a-Mg$_{0.7}$B$_{0.3}$O$_{1.15}$/GaN
functional: ML-r2SCAN with hybrid band edges
remark: a learned potential made the glass; this method failed a lab check
electron tunneling barrier: 2.17 eV

copper aluminum telluride (Cu$_{24}$Al$_{7}$Te) in Pm-3m
functional: ML-r2SCAN
bulk modulus B: 144 GPa

gadolinium uranium oxide (Gd$_{6}$UO$_{12}$) in R-3
functional: ML-r2SCAN
electron band mass: 24.4 m0

nickel (Ni) in Fm-3m, Mn at infinite dilution
functional: ML-r2SCAN
enthalpy of solution from the pure element: -0.43 eV